Machine-learning estimates, not calculations

## Ge, Hf_int with charge +1, diamond-cubic
surrogate HSE06 results
migration energy: 2.07 eV

## Y2O3, diffusing Ge interstitials carrying total charge +2, bixbyite
surrogate HSE06 results
diffusion barrier: 1.56 eV

## SiC (F-43m), Ca_C–V_C complex with charge -2, 3C
ML-estimated r2SCAN results
long-range migration barrier: 4.69 eV

## C (Fd-3m), interstitial Zn diffusion, diamond-cubic, charge +2
surrogate r2SCAN results
energy barrier for diffusion (excluding formation): 1.23 eV

## ZrO2 (P21/c), vacancy-mediated Mo_Zr (V_Zr partner) with charge -2, monoclinic
ML-estimated r2SCAN results
migration barrier: 3.2 eV

## Al2O3 (R-3c), Se hopping via vacancies, corundum, on O's site, paired with a vacancy of O, charge -2
ML-HSE06 results
energy barrier for diffusion (excluding formation): 5.42 eV

## zinc-blende ZnSe, F(i) with charge +1
estimated r2SCAN results
migration energy: 1.12 eV

## α-quartz SiO2, Ga interstitial in charge state +1
surrogate r2SCAN results
migration enthalpy: 0.39 eV